Approximate values from a learned model for materials that may not exist (not first-principles results):

* tetragonal Sr3Sc2O6 (I4/mmm), Zr on the Sc site, under the most favorable growth conditions for the defect: ML-r2SCAN with HSE06 band edges (remark: further charges may be stable) formation energy with the Fermi level at midgap -1.26 eV
* tetragonal VO(AsO4) (P4/n), vacant vanadium site, under the most favorable growth conditions for the defect: ML-r2SCAN+rVV10 with HSE06 band edges (remark: further charges may be stable) formation energy with the Fermi level at midgap 7.15 eV
* hexagonal Sr3AlP3 (P63/m), vacant P site, under the most favorable growth conditions for the defect: ML-r2SCAN with HSE06 band edges (remark: further charges may be stable) formation energy with the Fermi level at midgap 0.72 eV
* tetragonal BiTaO4 (I41/a), vacant O site, under the most favorable growth conditions for the defect: ML-r2SCAN with HSE06 band edges (remark: further charges may be stable) formation energy with the Fermi level at midgap 0.76 eV
* cubic SrO (Fm-3m), P on the O site, under the most favorable growth conditions for the defect: ML-r2SCAN with HSE06 band edges (remark: further charges may be stable) formation energy with the Fermi level at midgap 3.17 eV
* Bi2ZnZrO6 (R3), interstitial H, in the growth that favours it most: ML-r2SCAN with HSE06 band edges (remark: further charges may be stable) formation energy with the Fermi level at midgap 0.52 eV
* cubic PrNiSb (F-43m), Cd at an interstitial site: an ML model of the study of a defect (r2SCAN, against HSE06's band edges) (remark: further charges may be stable) mid-gap defect formation energy in the most favourable chemical-potential limit 2.92 eV
* hexagonal perovskite Ba5Ta4O15, Nb on the O site, under the most favorable growth conditions for the defect: ML-r2SCAN with HSE06 band edges (remark: further charges may be stable) formation energy with the Fermi level at midgap 0.45 eV
* trigonal BaSiTeO6 (P312), vacant Ba site, under the most favorable growth conditions for the defect: ML-r2SCAN with HSE06 band edges (remark: further charges may be stable) formation energy with the Fermi level at midgap 2.72 eV
* rhombohedral ZnTiO3 (R3c), F on the O site: an ML model of the study of a defect (r2SCAN, against HSE06's band edges) (remark: further charges may be stable) mid-gap defect formation energy in the most favourable chemical-potential limit -0.70 eV
* LaTaO4 (P21/c), Fe on Ta's site: an ML model of the study of a defect (r2SCAN, against HSE06's band edges) (remark: further charges may be stable) mid-gap defect formation energy in the most favourable chemical-potential limit 0.76 eV
* In2Ti2O7 (C2/m), Ce on In's site: an ML model of the study of a defect (r2SCAN, against HSE06's band edges, with one trapped carrier's self-interaction removed) (remark: further charges may be stable) mid-gap defect formation energy in the most favourable chemical-potential limit -0.16 eV
* orthorhombic CdBeSe2 (Pna21), vacant Be site, under the most favorable growth conditions for the defect: ML-r2SCAN with HSE06 band edges (remark: further charges may be stable) formation energy with the Fermi level at midgap 0.97 eV
* RbOH·H2O (Cmc21), N on O's site, in the growth that favours it most: ML-r2SCAN with HSE06 band edges (remark: further charges may be stable) formation energy with the Fermi level at midgap 2.92 eV
* orthorhombic BaMgF4 (Cmc21), B at an interstitial site, under the most favorable growth conditions for the defect: ML-r2SCAN with HSE06 band edges (remark: further charges may be stable) formation energy with the Fermi level at midgap 1.26 eV
* Na5WSbSe2S6 (P2), Ca on Na's site, in the growth that favours it most: ML-r2SCAN with HSE06 band edges (remark: further charges may be stable) formation energy with the Fermi level at midgap 0.56 eV